Machine-learning estimates, not calculations

Compound, Theory, Remark, Work of separation [J/m²]
I4/mmm Gd2BiO2(001) on Pm-3m VIr3(100), ML-estimated r2SCAN+rVV10, -, 4.11
film of cubic NdMg2 (111) on monoclinic Pt6Si5 (001), ML-estimated r2SCAN+rVV10, -, 3.49
P63/mmc V2GaC(0001) on Fm-3m Ag(110), ML-estimated r2SCAN+rVV10, -, 2.96
P63/mmc Ti2AlN(0001) on P63/mmc AgCoO2(0001), ML-estimated r2SCAN+rVV10, this method failed a lab check: work of separation, 3.11